Estimated by a model fitted to DFT

formula; theory; remark; work of separation W_sep [J m-2]
hexagonal ThNi2 (10-10)/cubic Ti3AlN (110) stack; surrogate r2SCAN+rVV10; -; 5.27
I4/mcm Zr2Si(001) on Pm-3m TmIn3(100); surrogate r2SCAN+rVV10; -; 3.1
cubic DyH2 (111)/cubic NbIr3 (111) stack; surrogate r2SCAN+rVV10; -; 3.13
cubic GeTe (111)/orthorhombic Ag3PS4 (010) stack; surrogate r2SCAN+rVV10; -; 0.4
orthorhombic La3TaO7 (110)/rhombohedral RbLaS2 (10-14) stack; surrogate r2SCAN+rVV10; -; 0.69
orthorhombic ZrGe2 (010)/cubic V3Si (100) stack; surrogate r2SCAN+rVV10; -; 3.37
hexagonal Zr5Al3C (0001)/hexagonal Nb2AlC (0001) stack; surrogate r2SCAN+rVV10; -; 4.4
rhombohedral Bi (0001)/rhombohedral PtCoO2 (0001) stack; surrogate r2SCAN+rVV10; -; 2.42
tetragonal CoPt (100)/orthorhombic Na3AgO2 (001) stack; surrogate r2SCAN+rVV10; this method failed a lab check: work of separation; 1.41
Pm-3m YMg(100) on Fd-3m TiW(111) [bcc (111)]; surrogate r2SCAN+rVV10; -; 3.3
tetragonal FeNi (100)/orthorhombic YSi (001) stack; surrogate r2SCAN+rVV10; -; 2.84
Pm-3m PrB6(111) on R-3 MgTiO3(0001); surrogate r2SCAN+rVV10; this method failed a lab check: work of separation; 0.84
cubic K2Se (110)/rhombohedral Ge4As2Te7 (0001) stack; surrogate r2SCAN+rVV10; -; 0.28
hexagonal CuS (0001)/cubic Rh (100) stack; surrogate r2SCAN+rVV10; -; 2.92
P4/mmm MnPt(110) on Pm-3m Cu3Au(110); surrogate r2SCAN+rVV10; -; 3.09
W (111) [Im-3m]/cubic TiTc (110) stack; surrogate r2SCAN+rVV10; -; 4.85
C2/m Ti8Se3(001) on Pm-3m NbIr3(110); surrogate r2SCAN+rVV10; -; 4.84
tetragonal CoPt (101)/rhombohedral RbIO3 (11-20) stack; surrogate r2SCAN+rVV10; this method failed a lab check: work of separation; 0.92
orthorhombic CsPbBr3 (010)/rhombohedral KHoS2 (10-14) stack; surrogate r2SCAN+rVV10; -; 0.65
hexagonal Zr2InN (0001)/cubic LiBr (110) stack; surrogate r2SCAN+rVV10; this method failed a lab check: work of separation; 0.76
Bi (0001) on V-terminated V3Si (001); surrogate r2SCAN+rVV10; this method has passed no lab check, and failed one on pairs that react; 1.78
C2/m Ga2O3(100) on F-43m CuI(110); surrogate r2SCAN+rVV10; -; 0.23
C2/m NbTe2(20-1) on P63/m Ti3Se4(10-10); surrogate r2SCAN+rVV10; -; 1.12
Cmcm YGe(001) on P63/mmc Sr(0001); surrogate r2SCAN+rVV10; -; 1.28
monoclinic Pt5Se4 (001)/tetragonal TaP (103) stack; surrogate r2SCAN+rVV10; -; 1.18
Pm-3m CuAu3(110) on Pm-3m HoRh(100); surrogate r2SCAN+rVV10; -; 3.48
cubic Pt (110)/cubic Ba3SnO (110) stack; surrogate r2SCAN+rVV10; -; 2.8
orthorhombic MoGe2 (001)/rhombohedral TeO3 (11-20) stack; surrogate r2SCAN+rVV10; this method failed a lab check: work of separation; 3.64
Pm-3m Sr3BiN(110) on R-3m B6P(10-11); surrogate r2SCAN+rVV10; -; 1.3
monoclinic Hf2Te (001)/cubic NbO (100) stack; surrogate r2SCAN+rVV10; -; 1.92
orthorhombic CoGe2 (110)/orthorhombic BaPdS2 (110) stack; surrogate r2SCAN+rVV10; this method failed a lab check: work of separation; 1.31
hexagonal LaGa2 (0001)/orthorhombic ZnAs (001) stack; surrogate r2SCAN+rVV10; this method failed a lab check: work of separation; 1.91